Estimates for ideal, clean interfaces

{"compound": "C11b TaNi₂(001)/CrB-type TaB(111) interface", "method": "ML-predicted r2SCAN+rVV10", "ideal work of separation (W_sep) [J m⁻²]": 4.87}
{"compound": "cubic RuAl(110)/orthorhombic PtGe₂(010) interface", "method": "ML-predicted r2SCAN+rVV10", "ideal work of separation (W_sep) [J m⁻²]": 3.03}
{"compound": "R-3m PtCoO2(0001) on P-3m1 TiS2(0001)", "method": "ML-predicted r2SCAN+rVV10", "remark": "this method failed a lab check: work of separation", "ideal work of separation (W_sep) [J m⁻²]": 3.29}
{"compound": "Ce(001) coating on WB(110)", "method": "ML-predicted r2SCAN+rVV10", "remark": "this method has passed no lab check, and failed one on pairs that react", "separation work [J m⁻²]": 3.38}
{"compound": "tetragonal ZrSiS(001)/tetragonal K₂PtCl₄(201) interface", "method": "ML-predicted r2SCAN+rVV10", "remark": "this method failed a lab check: work of separation", "ideal work of separation (W_sep) [J m⁻²]": 0.28}
{"compound": "face-centered cubic Au(100)/tetragonal W₂B(001) interface", "method": "ML-predicted r2SCAN+rVV10", "ideal work of separation (W_sep) [J m⁻²]": 4.24}
{"compound": "Cu3Au-type VIr₃(111)/orthorhombic Sr₂Ge(010) interface", "method": "ML-predicted r2SCAN+rVV10", "remark": "this method failed a lab check: work of separation", "ideal work of separation (W_sep) [J m⁻²]": 2.68}
{"compound": "rhombohedral GeSb₂Te₄(0001)/trigonal Se(10-10) interface", "method": "ML-predicted r2SCAN+rVV10", "ideal work of separation (W_sep) [J m⁻²]": 0.23}
{"compound": "hexagonal Ru(10-10)/cubic Laves phase LuIr₂(111) interface", "method": "ML-predicted r2SCAN+rVV10", "ideal work of separation (W_sep) [J m⁻²]": 4.67}
{"compound": "rhombohedral LaAlO₃(10-14)/cubic C(110) interface", "method": "ML-predicted r2SCAN+rVV10", "ideal work of separation (W_sep) [J m⁻²]": 1.22}
{"compound": "orthorhombic antiperovskite Ba₃GeO(010)/hexagonal ZnO(11-20) interface", "method": "ML-predicted r2SCAN+rVV10", "ideal work of separation (W_sep) [J m⁻²]": 1.13}
{"compound": "trigonal IrGe₄(10-10)/orthorhombic Ag₃Sn(100) interface", "method": "ML-predicted r2SCAN+rVV10", "ideal work of separation (W_sep) [J m⁻²]": 1.63}
{"compound": "cubic Ir(100)/tetragonal FeGa₃(001) interface", "method": "ML-predicted r2SCAN+rVV10", "remark": "this method failed a lab check: work of separation", "ideal work of separation (W_sep) [J m⁻²]": 4.51}
{"compound": "P63/mcm Zr5Si3(10-10) on Ia-3 La2O3(110)", "method": "ML-predicted r2SCAN+rVV10", "remark": "this method failed a lab check: work of separation", "ideal work of separation (W_sep) [J m⁻²]": 1.84}
{"compound": "body-centered cubic Mo(100)/tetragonal CdAs₂(110) interface", "method": "ML-predicted r2SCAN+rVV10", "remark": "this method failed a lab check: work of separation", "ideal work of separation (W_sep) [J m⁻²]": 2.97}
{"compound": "orthorhombic SrSn(111)/orthorhombic ScGe₂(021) interface", "method": "ML-predicted r2SCAN+rVV10", "ideal work of separation (W_sep) [J m⁻²]": 1.45}
{"compound": "B3 BeTe(110)/tetragonal Dy₂O₂Te(103) interface", "method": "ML-predicted r2SCAN+rVV10", "ideal work of separation (W_sep) [J m⁻²]": 0.6}
{"compound": "orthorhombic WTe₂(001)/cubic NbO(110) interface", "method": "ML-predicted r2SCAN+rVV10", "ideal work of separation (W_sep) [J m⁻²]": 0.71}
{"compound": "cubic Xe(111)/hexagonal Si₃N₄(10-10) interface", "method": "ML-predicted r2SCAN+rVV10", "ideal work of separation (W_sep) [J m⁻²]": 0.23}
{"compound": "Cmcm BaPd(010) on Pm-3m YbPd(110)", "method": "ML-predicted r2SCAN+rVV10", "ideal work of separation (W_sep) [J m⁻²]": 1.38}
{"compound": "orthorhombic PtSi(101)/orthorhombic Sn₂S₃(101) interface", "method": "ML-predicted r2SCAN+rVV10", "remark": "this method failed a lab check: work of separation", "ideal work of separation (W_sep) [J m⁻²]": 0.99}
{"compound": "orthorhombic Sr₂Nb₂O₇(010)/antiferroelectric PbZrO₃(001) interface", "method": "ML-predicted r2SCAN+rVV10", "ideal work of separation (W_sep) [J m⁻²]": 1.12}
{"compound": "monoclinic TaSb₂(001)/cubic TiC(100) interface", "method": "ML-predicted r2SCAN+rVV10", "ideal work of separation (W_sep) [J m⁻²]": 2.42}
{"compound": "orthorhombic BiNbO₄(010)/rhombohedral Ba₃As₂O₈(0001) interface", "method": "ML-predicted r2SCAN+rVV10", "ideal work of separation (W_sep) [J m⁻²]": 0.74}
{"compound": "C15 PrPt₂(100)/tetragonal Mo₃B₂(100) interface", "method": "ML-predicted r2SCAN+rVV10", "ideal work of separation (W_sep) [J m⁻²]": 3.95}
{"compound": "hexagonal NiSb(10-10)/cubic YIr₂(110) interface", "method": "ML-predicted r2SCAN+rVV10", "ideal work of separation (W_sep) [J m⁻²]": 2.83}
{"compound": "tetragonal PtS(100)/rhombohedral Sr₂NI(0001) interface", "method": "ML-predicted r2SCAN+rVV10", "ideal work of separation (W_sep) [J m⁻²]": 0.51}
{"compound": "Fm-3m Yb(110) on P-62m TaN(11-20)", "method": "ML-predicted r2SCAN+rVV10", "ideal work of separation (W_sep) [J m⁻²]": 2.33}
{"compound": "trigonal HfTe₂(0001)/rhombohedral TlBiTe₂(0001) interface", "method": "ML-predicted r2SCAN+rVV10", "remark": "this method failed a lab check: work of separation", "ideal work of separation (W_sep) [J m⁻²]": 0.27}
{"compound": "Pm-3m CoAl(111) on P4/nmm InBi(001)", "method": "ML-predicted r2SCAN+rVV10", "ideal work of separation (W_sep) [J m⁻²]": 2.75}
{"compound": "Cd(0001) coating on GaPO₄(01−12)", "method": "ML-predicted r2SCAN+rVV10", "remark": "this method failed a lab check: a work of adhesion's change between two substrates", "separation work [J m⁻²]": 0.32}
{"compound": "Fm-3m PtSn2(111) on Fm-3m Ir(100)", "method": "ML-predicted r2SCAN+rVV10", "ideal work of separation (W_sep) [J m⁻²]": 3.05}